Learned estimates of DFT results for possibly hypothetical materials.

Crystal	Functional	Remark	Work per unit area to separate the interface into two free surfaces [J/m2]
fcc Pb (110) on a rhombohedral InSe (0001) substrate	ML-r2SCAN+rVV10	this method failed a lab check	0.30
orthorhombic HfTe5 (010) on a tetragonal CoPt (101) substrate	ML-r2SCAN+rVV10	this method failed a lab check	1.12
tetragonal TaAs (001) on a L12 VRh3 (100) substrate	ML-r2SCAN+rVV10	this method failed a lab check	5.52
Pnma Ni2Ge(001) on P21 HfZrO4(001) [ferroelectric hafnia (100)]	ML-r2SCAN+rVV10	this method failed a lab check	1.37
P63/mmc WS2(0001) on Fm-3m PbSe(110)	ML-r2SCAN+rVV10	this method failed a lab check	0.30
fcc Cu (110) on a zircon-type HfSiO4 (100) substrate	ML-r2SCAN+rVV10	this method failed a lab check	1.03
hexagonal Hf5Al3N (0001) on a cubic Mg2Ge (110) substrate	ML-r2SCAN+rVV10	this method failed a lab check	2.24
C2/m Ga2O3(100) on Pmmn Ag3Sn(001)	ML-r2SCAN+rVV10	this method failed a lab check	0.65
δ-ZnCl2 (010) on a hexagonal Ti2AlC (0001) substrate	ML-r2SCAN+rVV10	this method failed a lab check	2.71
orthorhombic PtSi (101) on a rhombohedral Al2O3 (11-23) substrate, coincidence cell 2	ML-r2SCAN+rVV10	this method failed a lab check	1.44
orthorhombic Rb2S3 (100) on a Chevrel-phase Mo3Te4 (10-11) substrate, coincidence cell 2	ML-r2SCAN+rVV10	this method failed a lab check	0.51
TiSi2-type RuAl2 (001) on a TiSi2 (001) [Fddd] substrate, coincidence cell 3	ML-r2SCAN+rVV10	this method failed a lab check	3.63
hexagonal ScB2 (11-20) on a rock-salt TbAs (100) substrate	ML-r2SCAN+rVV10	this method failed a lab check	1.80
Pm-3m TmIn3(100) on P4mm PbTiO3(100), fit 2	ML-r2SCAN+rVV10	this method failed a lab check	2.09
tetragonal MnIr (112) on a Sr2HfO4 (001) [I4/mmm] substrate	ML-r2SCAN+rVV10	this method failed a lab check	1.68
tetragonal ZrSiSe (001) on a kesterite Cu2ZnSnS4 (100) substrate	ML-r2SCAN+rVV10	this method failed a lab check	0.20